Formula & Symmetry & Method & Phonon-limited resistivity at 300 K [μΩ cm] \\
\hline
cubic AuGaPdZr & #216 & ML-GGA-PBEsol & 64 \\
Mn12Ge5 & P63/mmc & ML-r²SCAN & 125 \\
monoclinic GaNb$_2$S$_8$SiV$_3$ & #14 & ML-r²SCAN & 132 \\
hexagonal Hg$_4$NaRb & #191 & ML-r²SCAN & 45.4 \\
orthorhombic SSc$_4$Te$_3$ & #65 & ML-GGA-PBEsol & 69 \\
TaTiSi & P-62m & ML-r²SCAN & 56 \\
hexagonal Al$_2$CGe & #194 & ML-r²SCAN & 18.0 \\
monoclinic Dy$_2$Tb$_3$Te$_6$ & #12 & ML-r²SCAN & 39.5 \\
Mo2V & P2/c & ML-r²SCAN & 9.1 \\
cubic Au$_7$Pt & #225 & ML-PBEsol + SOC & 4.56 \\
rhombohedral Co$_9$YZr$_2$ & #166 & ML-r²SCAN & 69 \\
tetragonal Au$_4$Cu$_{11}$LaPtZn$_8$ & #140 & ML-r²SCAN & 17.2 \\
Sr11Ca2In9Ni6 & C2/m & ML-r²SCAN & 78 \\
hexagonal CLa$_2$Pb & #194 & ML-r²SCAN & 79 \\
orthorhombic In$_{15}$Ir$_7$La$_3$SiTe$_7$ & #38 & ML-r²SCAN & 103 \\
Zr4CuC2N & R-3m & ML-r²SCAN & 54 \\